A machine-learned model estimated all of the following values to approximate the stated functional; they are not calculations or measurements. Some random noise has been added.

Going by estimated DFT-HSE06, the complex binding energy (> 0 is attractive) for neutral pair from neutral constituents for Mn on Si's site next to Nb on Si's site in diamond cubic Si (Fd-3m) should be 2.8 eV.
The estimated DFT-r2SCAN number for the segregation energy (final minus initial energy as the dopant leaves the semiconductor interior for the best interface site) of a single Li interstitial placed at the Pt (fcc)-on-SiGe(110) interface (remark: an idealized interface) is about -1.6 eV.
For reference, the estimated DFT-r2SCAN interfacial work of separation (both surfaces relaxed, impurity retained by the one that binds it more strongly) for the In(101)-on-MoN(0001) interface carrying 0.85 ML of B (remark: not checked against measurements) is 0.4 J/m^2.
In estimated DFT-r2SCAN, the interface segregation energy (lowest-energy interface site minus semiconductor bulk site) associated with interstitial Zn at the buried interface of YPt2-covered Si(110) (remark: an idealized interface) is about -1.1 eV.
Question: For Br on Te's site next to In on Zn's site in ZnTe (F-43m), what is the complex binding energy (energy cost of separating the pair) for neutral defects in estimated DFT-HSE06? Answer: about 0.5 eV.
The dopant segregation energy that estimated DFT-r2SCAN assigns to Be on the Si sublattice at the boundary between Si(110) and a film of Yb (remark: an idealized interface) is about -1.8 eV.
According to estimated DFT-r2SCAN, the segregation energy per dopant atom for an extra F atom between lattice sites at the Si(111) face beneath a layer of IrGa (remark: an idealized interface) equals -1.5 eV.
Based on estimated DFT-r2SCAN, the bulk-to-interface segregation energy for an extra Mo atom between lattice sites at the buried interface of Gd5Si3 (relaxed from COD 1533596)-covered Ge(111) (remark: an idealized interface) is estimated at about -4.9 eV.
The entry for the rhenium–nitrogen complex (Re_Ge–N_i) in Ge records the estimated DFT-HSE06 binding energy of the complex (neutral pair from neutral constituents, positive means attraction) as about 2.7 eV.
Question: For Co(0001) bonded to BaO(001) with C at a coverage of 2/3 ML in between (remark: this method failed a lab check: a work of adhesion's change between two substrates), what is the work of adhesion (energy per area to part the interface into relaxed surfaces, leaving the impurity where the energy is lower) in estimated r²SCAN+rVV10? Answer: 1.3 J/m^2.
[estimated DFT-r2SCAN] The segregation energy (best interface site versus semiconductor bulk, negative values favour pile-up) for one Ru atom in an interstitial position at the Bi (arsenic type)/Ge(111) interface (remark: an idealized interface) is -1.2 eV.
For a system consisting of the Zr/Si(111) heterointerface hosting Bi at a site normally held by Si (remark: an idealized interface), the estimated DFT-r2SCAN segregation energy (negative when the best interface site is more stable than a site inside the semiconductor) is -0.9 eV.
In the case of Ta on Ge's site next to interstitial W in diamond-cubic Ge (Fd-3m), the pairing energy for neutral defects (energy cost of separating the pair) from estimated DFT-HSE06 is 1.8 eV.
Method: estimated DFT-HSE06; property: trapping energy (energy released when the neutral cluster binds one more neutral interstitial); structure: a single Cr interstitial bound to a vacancy decorated with two Ga on adjacent substitutional sites in Ge (germanium); value: about 2.22 eV.
Based on estimated DFT-r2SCAN, the work of adhesion (energy per area to part the interface into relaxed surfaces, leaving the impurity where the energy is lower) for Au(001) on Sc2O3(110) with P at a coverage of 0.56 ML where the two meet (remark: not checked against measurements) is estimated at 0.7 J/m^2.
System: Co(0001)/BaO(001) with 0.47 ML of Cl between film and substrate (remark: this method failed a lab check: a work of adhesion's change between two substrates); functional: estimated r²SCAN+rVV10; work of separation: 0.8 J/m^2.
Modelling one Au atom in an interstitial position at the NiSi2 (fluorite type)/Si(110) interface (remark: an idealized interface) with estimated DFT-r2SCAN, one finds that the segregation energy (minimum dopant energy over interface sites minus its energy within the semiconductor) is -1.4 eV.
Based on estimated DFT-HSE06, the overall binding energy for a complex of one vacancy and one S and two N on adjoining lattice sites in diamond cubic Si (Fd-3m) (remark: all defects neutral) is estimated at about 7.6 eV.
